YMg$_2$Au$_2$Sn$_2$ [R$\bar{3}$m]
functional: ML-r2SCAN meta-GGA
unscreened plasma energy of free electrons: 4.4 eV

Ti$_8$Mn$_2$Cr$_3$Co$_{10}$Ni [P$\bar{6}$2m]
functional: ML-r2SCAN meta-GGA
unscreened plasma energy of free electrons: 2.2 eV

Ti2NiB2 [P42/mmc]
functional: ML-r2SCAN meta-GGA
unscreened plasma energy of free electrons: 3.1 eV

Ca$_2$YTe$_3$ [Cmmm]
functional: ML-r2SCAN meta-GGA
unscreened plasma energy of free electrons: 3.4 eV

MnCa$_2$CuN [P4/mmm]
functional: ML-r2SCAN meta-GGA
unscreened plasma energy of free electrons: 3.3 eV

RhCo$_2$Zn [Cmcm]
functional: ML-r2SCAN meta-GGA
unscreened plasma energy of free electrons: 5.0 eV

ordered Ge$_3$Te$_{0.5}$S$_{0.5}$C [Cmcm]
functional: ML-r2SCAN meta-GGA
unscreened plasma energy of free electrons: 1.9 eV

VFe$_2$Pd$_3$ [P4/mmm]
functional: ML-r2SCAN meta-GGA
unscreened plasma energy of free electrons: 4.6 eV

Y2Cu3Ga4Si [P-4m2]
functional: ML-r2SCAN meta-GGA
unscreened plasma energy of free electrons: 5.0 eV

Pt2W2Ge [R-3m]
functional: ML-r2SCAN meta-GGA
unscreened plasma energy of free electrons: 4.7 eV

FeNiIr [I4mm]
functional: ML-r2SCAN meta-GGA
unscreened plasma energy of free electrons: 5.0 eV

CePdAl [P$\bar{6}$2m]
functional: ML-r2SCAN meta-GGA
unscreened plasma energy of free electrons: 2.4 eV

Mg$_{23}$Sn$_{21}$Os$_{14}$PdRu$_7$Au$_2$ [P$\bar{6}$2m]
functional: ML-r2SCAN meta-GGA
unscreened plasma energy of free electrons: 2.8 eV

Sc$_8$CoAg$_2$ [C2/m]
functional: ML-r2SCAN meta-GGA
unscreened plasma energy of free electrons: 1.4 eV

SrMgTaAs$_3$ [P2/m]
functional: ML-r2SCAN meta-GGA
unscreened plasma energy of free electrons: 1.8 eV

Zr6Zn2B5Rh9 [C2/m]
functional: ML-r2SCAN meta-GGA
unscreened plasma energy of free electrons: 2.9 eV